Within ML-r2SCAN, BaPbSe2 (#26) is found to have a r²SCAN bandgap excluding SOC of 1.24 eV.
CaF8Li2S (#82) was studied in ML-r2SCAN, where its r²SCAN bandgap excluding SOC equals 4.73 eV.